Mo(110) on LaGaO3(120) (orthorhombic perovskite structure) by ML-r2SCAN+rVV10 with HSE06 band edges => Ec − EF at the interface 1.95 eV
Li2ZnSe2 [P3m1] by ML-DFT (r2SCAN) => high-frequency dielectric constant ε∞ 5.38
Mn [I-43m], Cu at infinite dilution by ML-DFT (r2SCAN) => solution energy E_sol (elemental solute reference) -0.11 eV
Pd4Au4Sb [I4/mmm], (102)-oriented surface by ML-DFT (r2SCAN) => surface energy per unit area 1.10 J/m²
RbMg2AlTeS3 [R-3m] by ML-r2SCAN+rVV10 => shear modulus G 19.8 GPa
P4/nmm Bi2OS2(001) on I4mm BaSrTi2O6(100) [perovskite (110)] by ML-r2SCAN+rVV10 with HSE06 band edges => ΔEv (Bi2OS2 relative to BaSrTi2O6) 1.94 eV
Cs2Ga3CoH8 [P21/m] by ML-DFT (r2SCAN) (remark: without LO-TO splitting) => maximum zone-center phonon frequency (no LO-TO splitting) 1924 cm^-1
KBPO4F [Cc], at 300 K by ML-DFT (r2SCAN) => isotopically pure lattice thermal conductivity 2.42 W/m-K
MgBe2Zn9Sb6N18 [P21], (001)-oriented surface by ML-r2SCAN+rVV10 => ionization energy 5.59 eV
amorphous Si84Hf16 oxide by ML-r2SCAN+rVV10 (remark: a learned potential made the glass) => elastic modulus 69 GPa
Hg3GeO4 [P1] by ML-DFT (r2SCAN) => r2SCAN electronic dielectric constant 5.06
Mg6Au3In2 [C2/m] by ML-DFT (r2SCAN) => ħω_p 5.62 eV
BeSiO3 [Pnma] by ML-DFT (r2SCAN) (remark: without LO-TO splitting) => maximum zone-center phonon frequency (no LO-TO splitting) 992 cm^-1
a-Zn0.61In0.25Al0.14O1.195 by ML-r2SCAN+rVV10 (remark: a learned potential made the glass) => elastic modulus 100 GPa
ScTe4TaO12 [P21] by ML-hybrid DFT (HSE06) => formation energy -1.76 eV per atom
KLuBeTe3 [Cmcm] by ML-r2SCAN+rVV10 => predicted electronic band gap 1.62 eV